Surrogate-model predictions

## 3C-SiC, nearest-neighbor pair of a Fe atom at an interstitial site and a Sb_C substitution
ML-predicted HSE06 results
binding energy for E_F pinned at mid-gap: -0.34 eV

## wurtzite AlN in P63mc, Ga on Al's site next to Ni on Al's site
ML-estimated HSE06 results
binding energy (positive if they attract) (between neutral defects): -0.02 eV